Surrogate-model predictions.

We ran ML-DFT (r2SCAN) on amorphous Si52La28Ta20 oxide (remark: a learned potential made the glass) and found that its static dielectric constant ε0 is 11.2.

We ran ML-DFT (r2SCAN) on the (31-1) monoclinic Co2Ni5Pd2 surface in C2/m, #12 and found that its adsorption energy of OOH calculated with the r²SCAN functional is 3.17 eV.

When K2CdSiSe2S2 in C2 is calculated with ML-DFT (r2SCAN), the shear elastic modulus is 11.0 GPa.

We ran ML-DFT (r2SCAN) on the Bi–Si exchange defect in tetragonal La5Si2Bi in I4/mcm, #140 (charge: 0) and found that its formation energy of a close antisite pair is 0.48 eV.

When Cs3Ag2B2Au3Se10 in P-1 is calculated with ML-r2SCAN+rVV10 (remark: without LO-TO splitting), the highest phonon wavenumber at q = 0 (without LO–TO splitting) is 694 cm-1.

We ran ML-DFT (r2SCAN) on tetragonal Ba2Pt4Zn3Fe in P-4m2, #115 and found that its bare plasma frequency ωpl is 2.54 eV.

When the ZrSiS/Bi2Se3 monolayer contact is calculated with ML-r2SCAN+rVV10, the work of separation without relaxation is 0.30 J/m².

We ran ML-DFT (r2SCAN) on monoclinic I2NbO7F in Cm, #8 and found that its predicted bandgap energy is 3.13 eV.

We ran ML-DFT (r2SCAN) on Mg3RhGaZn2Ge2 in Fmm2 and found that its enthalpy of formation is -0.28 eV per atom.

When tetragonal KNaLaTaO5 in P4/nmm, #129 is calculated with ML-hybrid DFT (HSE06), the electronic dielectric constant is 3.15.

When a neutral Ba-site vacancy (VBa) in monoclinic Ba2P2O7 in C2/m, #12 (Ba-rich chemical potentials) is calculated with ML-DFT (r2SCAN), the E_f is 10.93 eV.

We ran ML-DFT (r2SCAN) on Zn5Ga5Co4Si4Ru2 in P-3m1 and found that its predicted bandgap energy is 0.00 eV.